Estimated by a model fitted to DFT

{"compound": "alpha-Al2O3", "space_group": "R-3c", "system": "I on O's site next to interstitial Li", "method": "ML-predicted hybrid DFT (HSE06)", "remark": "shallow levels aren't counted", "charge-state transition level (2-/0) referenced to the VBM [eV]": 7.87}
{"compound": "monoclinic HfO₂", "space_group": "P2₁/c, monoclinic", "system": "substitutional I on the O site next to substitutional W on the Hf site", "method": "ML-estimated hybrid DFT (HSE06)", "remark": "shallow levels aren't counted", "charge-state transition level (5+/7+) referenced to the VBM [eV]": 0.12}